Surrogate-model predictions for possibly hypothetical materials (not simulated directly)

We ran ML-r2SCAN+rVV10 on the monolayer PbI2/Co (10-10) interface and found that its unrelaxed work of separation is 0.58 J/m².